Source of all values: a machine-learned model estimating the named method's output, not calculations or measurements. Some random noise has been added.

The entry for the Te-on-Ge substitution as a nearest neighbour of a single Be atom replacing Ge in germanium records the ML-predicted HSE06 complex binding energy (sum of the two neutral formation energies minus that of the neutral pair) as 2.0 eV.
This section concerns silicon containing one Mg atom in place of a host Si atom and substitutional Na on the Si site as nearest neighbours, whose pair stabilization energy (energy saved by combining two neutral defects into a neutral complex) in ML-predicted HSE06 is 2.2 eV.
The ML-predicted HSE06 defect binding energy (pair and separate parts all uncharged, positive means bound) for a defect pair in silicon with Pd at an interstitial site next to one Ag atom in an interstitial position is about 0.8 eV.
At the ML-predicted HSE06 level, the pairwise binding energy for substitutional Sr directly beside interstitial Co in germanium (remark: all defects neutral) is 2.0 eV.
Here the pair binding strength (energy by which the neutral pair lies below its separate neutral constituents) for one Cu atom in an interstitial position adjacent to Cr occupying one Ge site in Ge is given by ML-predicted HSE06 as 2.0 eV.
When the Al_i defect immediately neighbouring a single O interstitial in SiGe (F-43m) is treated with ML-predicted HSE06, the neutral binding energy (referenced to the two isolated neutral defects, positive if pairing is favoured) is 1.6 eV.
Next is Ba at a site normally held by Si paired with a single As atom replacing Si at nearest-neighbour distance in silicon, where ML-predicted HSE06 puts the binding energy (energy released when two neutral defects form a neutral pair) at about 1.7 eV.
The capture energy (drop in energy on adding one neutral interstitial to the neutral cluster) for one Zn atom in an interstitial position attached to a vacant site bordered by three As in substitutional positions in Ge, according to ML-predicted HSE06, is 4.6 eV.
